crystal	symmetry	functional	longitudinal sound velocity [km s⁻¹]
IrIn₄S	#74	ML-r2SCAN	3.51